Task: estimate the ML-r²SCAN result for PdCu on ZnSe(001).
Answer: interface energy 0.81 J/m²

Task: estimate the ML-r²SCAN result for the GaN(0001)–CuTe interface.
Answer: interface energy 1.49 J/m²

Task: estimate the ML-r²SCAN result for NiSi2 on ZnO(000-1).
Answer: interface energy -1.37 J/m²

Q: What does ML-r²SCAN give for Ga on c-BN(001)?
A: The interface energy is 4.28 J/m².

Q: What does ML-r²SCAN give for the Si(110)–TiPt8 interface, with Sn segregated at the interface?
A: The interface energy is -1.24 J/m².

Q: What does ML-r²SCAN give for the AlN(10-10)–CuAl interface?
A: The interface energy is 1.97 J/m².

Task: estimate the ML-r²SCAN result for the BAs(001)–CaGe interface.
Answer: interface energy -0.16 J/m²

Task: estimate the ML-r²SCAN result for the O-terminated diamond(001)–Pd3Pb interface.
Answer: interface energy -0.63 J/m²

Q: What does ML-r²SCAN give for the InGaAs2(110)–Sc interface?
A: The interface energy is -3.19 J/m².

Q: What does ML-r²SCAN give for the AlP(001)–ZrZn interface?
A: The interface energy is 0.15 J/m².

Q: What does ML-r²SCAN give for the Si(001)–ZrB2 interface, with Pt segregated at the interface?
A: The interface energy is 1.39 J/m².

Task: estimate the ML-r²SCAN result for the Ge(111)–Ti5Ge3 interface.
Answer: interface energy 0.94 J/m²

Task: estimate the ML-r²SCAN result for the SiGe(110)–NbAu2 interface.
Answer: interface energy 0.97 J/m²

Q: What does ML-r²SCAN give for the AlN(000-1)–Ca2N interface?
A: The interface energy is 1.26 J/m².

Q: What does ML-r²SCAN give for LuSi on ZnTe(001)?
A: The interface energy is 0.08 J/m².

Task: estimate the ML-r²SCAN result for the 6H-SiC(0001)–CoSi interface.
Answer: interface energy 2.16 J/m²

Task: estimate the ML-r²SCAN result for the BeTe(110)–Pd2B interface.
Answer: interface energy 0.76 J/m²

Task: estimate the ML-r²SCAN result for RhTe on β-Ga2O3(010).
Answer: interface energy 1.44 J/m²

Task: estimate the ML-r²SCAN result for the Ga2AsP(110)–YIn3 interface.
Answer: interface energy 0.36 J/m²

Q: What does ML-r²SCAN give for the ZnO(0001)–VAu2 interface?
A: The interface energy is -0.05 J/m².

Task: estimate the ML-r²SCAN result for the O-terminated diamond(001)–HfNi2Si2 interface.
Answer: interface energy -3.20 J/m²

Q: What does ML-r²SCAN give for WRh3 on InAlP2(001)?
A: The interface energy is 0.20 J/m².

Task: estimate the ML-r²SCAN result for the InP(110)–Sc3Si5 interface.
Answer: interface energy 0.12 J/m²

Q: What does ML-r²SCAN give for the Si(110)–Lu interface?
A: The interface energy is -1.69 J/m².

Task: estimate the ML-r²SCAN result for the Si(111)–TaCr2 interface, with Sr segregated at the interface.
Answer: interface energy 0.66 J/m²

Q: What does ML-r²SCAN give for the H-terminated diamond(001)–ZrRu interface?
A: The interface energy is 2.41 J/m².

Task: estimate the ML-r²SCAN result for the CdSe(000-1)–LaGe interface.
Answer: interface energy -1.54 J/m²

Q: What does ML-r²SCAN give for AuGa on GaN(0001)?
A: The interface energy is 1.25 J/m².

Task: estimate the ML-r²SCAN result for the Si(110)–VP interface.
Answer: interface energy 1.55 J/m²

Task: estimate the ML-r²SCAN result for the SiGe(110)–ScCu2Ga interface.
Answer: interface energy 0.26 J/m²

Task: estimate the ML-r²SCAN result for the AlGaN2(000-1)–VSb2 interface.
Answer: interface energy 1.68 J/m²

Task: estimate the ML-r²SCAN result for Ta2Si on AlGaN2(10-10).
Answer: interface energy 1.83 J/m²